Surrogate-model predictions for real and hypothetical materials (not calculations):

We ran ML-r2SCAN+rVV10 on I4/mcm Hf2Ge(101) on a F-43m InP(110) substrate (remark: this method failed a lab check) and found that its work of separation W_sep is 2.08 J/m^2.

We ran ML-r2SCAN with hybrid band edges on the SiGe3/Ti0.9Ba0.1O1.9 interface (remark: a learned potential made the glass; this method failed a lab check) and found that its conduction-band offset ΔE_c (Ti0.9Ba0.1O1.9 relative to SiGe3) is 0.94 eV.